About these data: all values are estimated by a machine-learned model of the named method and are neither calculated nor measured. Some random noise has been added.

For the B_Ge substitutional defect at the plane of contact between VIr3 (relaxed from COD 1538096) and Ge(100) (remark: an idealized interface), the best-site segregation energy (interface minus semiconductor interior) expected from surrogate r2SCAN meta-GGA is about -1.2 eV.
This section concerns a pair made of the vanadium interstitial and a lanthanum substitutional on aluminum in theta-Al2O3, whose binding energy (isolated defects minus complex) for neutral defects in surrogate HSE06 hybrid DFT is about 1.1 eV.
Turning to the Cr(110)/ZnO(10-10) (wurtzite structure) junction incorporating 11.9 atoms/nm² of hydrogen (remark: not checked against measurements), the surrogate r2SCAN meta-GGA relaxed interfacial work of separation amounts to 0.9 J m-2.
For Ta(110) in contact with LiYF4(101) (scheelite structure) across an interface containing oxygen at an areal density of 2.2 nm^-2 (remark: not checked against measurements), the work of separation expected from surrogate r2SCAN meta-GGA is 0.7 J m-2.
This section concerns an oxygen vacancy paired with a manganese interstitial in beta-gallium sesquioxide (C2/m), whose binding energy Eb for neutral defects (positive if bound) in surrogate HSE06 hybrid DFT is about 2.1 eV.
This section concerns a substitutional tellurium atom in the interfacial region of K (bcc)/Si(100) (remark: an idealized interface), whose solute segregation energy (energy with the dopant at its preferred interface site less that with it in the semiconductor) in surrogate r2SCAN meta-GGA is -2.60 eV.
Going by surrogate HSE06 hybrid DFT, the pairing energy for neutral defects (energy cost of separating the pair) for Cl on O's site next to S on O's site in rutile SnO2 (P42/mnm) should be -0.1 eV.
In the surrogate HSE06 hybrid DFT description of the $\mathrm{v_{O}}$–$\mathrm{Li_{i}}$ pair in wurtzite beryllium monoxide (P6$_{3}$mc, No. 186), the binding energy (positive if they attract) (between neutral defects) is 2.1 eV.
Surrogate HSE06 hybrid DFT predicts the pair binding energy (neutral defects, positive if bound) for In on Sn's site next to interstitial B in alpha-SnO (P4/nmm) to be 1.5 eV.
The surrogate HSE06 hybrid DFT value of the pairing energy (neutral pair from neutral constituents, energy released on pairing) for a substitutional Re dopant paired with a Ti interstitial in Ge is 2.6 eV.
Result for interstitial vanadium trapped by a cluster of three Zn substituted next to a vacancy in diamond-cubic Ge (Fd-3m), surrogate HSE06 hybrid DFT level, trapping energy (energy released when the neutral cluster binds one more neutral interstitial): about 1.9 eV.
